Machine-learning estimates, not calculations

polar orthorhombic HfO2, Cu in place of one Hf atom beside As substituting for O; estimated HSE06; binding energy (positive if they attract) (As_O(-1) + Cu_Hf(-3) → As_O–Cu_Hf(-4)): 0.35 eV
SiC, vacancy-mediated Mg_C (V_C partner), q = -4, 4H; ML-HSE06; rate-limiting migration barrier: 4.08 eV